Surrogate-model predictions

Within ML-estimated r2SCAN meta-GGA, vacancy-mediated La diffusion on the Si sublattice in 3C-CSi in F-43m (neutral) is found to have a migration barrier of 5 eV.
Within estimated r2SCAN meta-GGA, H migration by the interstitial mechanism in GeO2 in P3121 (α-quartz, charge -1) is found to have a migration barrier of 0.67 eV.
Vacancy-mediated Nb diffusion on the Al sublattice in corundum Al2O3 in R-3c (-1 charge state) was studied in ML-estimated r2SCAN meta-GGA, where its migration barrier equals 2.75 eV.
Within ML-estimated r2SCAN meta-GGA, N diffusing interstitially in tetragonal O2Zr in P42/nmc (+1 charge state) is found to have a migration barrier of 1.33 eV.
Within ML-HSE06 hybrid DFT, N migration by the interstitial mechanism in ZrSiO4 in I41/amd (zircon-type, charge -1) is found to have a migration barrier of 1.4 eV.
Br diffusing interstitially in zinc-blende SZn in F-43m (+3 charge state) was studied in ML-estimated r2SCAN meta-GGA, where its migration barrier equals 1.13 eV.